Surrogate-model predictions

The C_Si-Na_C pair in 4H-SiC in P63mc was studied in surrogate HSE06 (remark: shallow levels aren't counted), where its E(0/-1) − E_VBM equals 1.74 eV.